crystal & space group & case & functional & remark & result \\
\hline
NiSb3(PO4)6 & R3 & - & ML-r²SCAN+U & - & hole mass 15.0 m_e \\
CaZn2F6 & C2/m & (100) surface, from the bulk band edges & ML-r2SCAN meta-GGA & - & ionization energy 8.68 eV \\
amorphous silicon yttrium titanium tantalum oxide (Si0.64Y0.23Ti0.08Ta0.05O1.91) & - & - & ML-r2SCAN meta-GGA & a learned potential made the glass & estimated gap with tail states 3.54 eV \\
amorphous Hf-La-O (cation ratio Hf:La = 96:4) & - & - & ML-r2SCAN meta-GGA & a learned potential made the glass & static dielectric constant 19.5 \\